Machine-learning estimates, not calculations

We ran ML-predicted r²SCAN+rVV10 on a cubic Ba3SnO(110)/rhombohedral TlBiTe2(10-14) junction (remark: this method failed a lab check: work of separation) and found that its ideal work of separation (W_sep) is 1 J m⁻².